Surrogate-model predictions

ML-HSE run on diamond cubic Si (space group Fd-3m, #227), lattice vacancy paired with vanadium at an interstitial site finished: complex binding energy (E_F at the VBM, isolated defects minus complex) = 1.75 eV